Machine-learning estimates

We ran ML-r²SCAN shifted to the HSE06 gap on ScAg(SeO4)2 [R-3] and found that its E_onset (direct absorption, α = 10/μm) is 6.07 eV.

We ran ML-r²SCAN+rVV10 shifted to the HSE06 gap on Ca(H2PO2)2 [C2/c] and found that its E_onset (direct absorption, α = 10/μm) is 7.70 eV.

We ran ML-r²SCAN+rVV10 shifted to the HSE06 gap on MnGa2S4 [I-42m] and found that its E_onset (direct absorption, α = 10/μm) is 3.80 eV.

We ran ML-r²SCAN+rVV10 shifted to the HSE06 gap on In2GeAt2 [R-3m] and found that its E_onset (direct absorption, α = 10/μm) is 1.51 eV.

When Ba12Sr3CaCd4Se20 [P2_1/m] is calculated with ML-r²SCAN+rVV10 shifted to the HSE06 gap, the E_onset (direct absorption, α = 10/μm) is 3.54 eV.

We ran ML-r²SCAN shifted to the HSE06 gap on CsRb2MnF5 [Immm] and found that its E_onset (direct absorption, α = 10/μm) is 8.12 eV.

When K3Tl3MnBr8 [R-3m] is calculated with ML-r²SCAN+U+rVV10 shifted to the HSE06 gap, the E_onset (direct absorption, α = 10/μm) is 4.81 eV.

We ran ML-r²SCAN shifted to the HSE06 gap on RbTaSi3O9 [P2_1/c] and found that its E_onset (direct absorption, α = 10/μm) is 6.77 eV.

When Sc4Ir3RuF24 [Pnnm] is calculated with ML-r²SCAN+U shifted to the HSE06 gap, the E_onset (direct absorption, α = 10/μm) is 3.33 eV.

When Na3Er(PO4)2 [C2/m] is calculated with ML-r²SCAN shifted to the HSE06 gap, the E_onset (direct absorption, α = 10/μm) is 8.12 eV.

We ran ML-r²SCAN+U shifted to the HSE06 gap on NaAsBr3 [Pnma] and found that its E_onset (direct absorption, α = 10/μm) is 3.16 eV.

When K2Na2SeTe [P4mm] is calculated with ML-r²SCAN+rVV10 shifted to the HSE06 gap, the E_onset (direct absorption, α = 10/μm) is 3.85 eV.

We ran ML-r²SCAN shifted to the HSE06 gap with spin–orbit coupling on HgAl2S2 [R-3m] and found that its E_onset (direct absorption, α = 10/μm) is 2.59 eV.

When Rb2CdSi2S6 [C2221] is calculated with ML-r²SCAN shifted to the HSE06 gap, the E_onset (direct absorption, α = 10/μm) is 4.78 eV.

We ran ML-r²SCAN shifted to the HSE06 gap on In2Si3TeW6O24 [P1] and found that its E_onset (direct absorption, α = 10/μm) is 3.46 eV.

We ran ML-r²SCAN shifted to the HSE06 gap on SrCaSm4Sn2O12 [P-1] and found that its E_onset (direct absorption, α = 10/μm) is 6.13 eV.

We ran ML-r²SCAN+U shifted to the HSE06 gap on FrCoMgF6 [P-1] and found that its E_onset (direct absorption, α = 10/μm) is 4.87 eV.

When Bi4ThO12 [P-31m] is calculated with ML-r²SCAN+rVV10 shifted to the HSE06 gap, the E_onset (direct absorption, α = 10/μm) is 3.08 eV.

When RbCeU2O8 [I-4] is calculated with ML-r²SCAN+U shifted to the HSE06 gap, the E_onset (direct absorption, α = 10/μm) is 3.54 eV.

We ran ML-r²SCAN shifted to the HSE06 gap on Cd20Si3Sn2S30 [P-1] and found that its E_onset (direct absorption, α = 10/μm) is 3.51 eV.

When C13H17BrN4O3 [P-1] is calculated with ML-r²SCAN+rVV10 shifted to the HSE06 gap, the E_onset (direct absorption, α = 10/μm) is 3.45 eV.

We ran ML-r²SCAN+rVV10 shifted to the HSE06 gap on LiCdCl3 [Pnma] and found that its E_onset (direct absorption, α = 10/μm) is 6.04 eV.

When NbOF3 [P2_12_12_1] is calculated with ML-r²SCAN shifted to the HSE06 gap, the E_onset (direct absorption, α = 10/μm) is 5.71 eV.

When Ba5O4(AsO4)2 [P-1] is calculated with ML-r²SCAN shifted to the HSE06 gap, the E_onset (direct absorption, α = 10/μm) is 5.50 eV.